Estimated by a model fitted to DFT

[ML-predicted DFT-HSE06] wurtzite GaN in P63mc, Fe on Ga's site next to interstitial C: binding energy (positive if they attract) (Fe_Ga(-1) + C_i(0) → Fe_Ga–C_i(-1)) = 1.14 eV